crystal; space group; method; G-modulus [GPa]
tetragonal ZnIn2SiSb4; I-42m; ML-r2SCAN+rVV10; 27.3
Hf3C2Te; P63/mmc; ML-r²SCAN; 120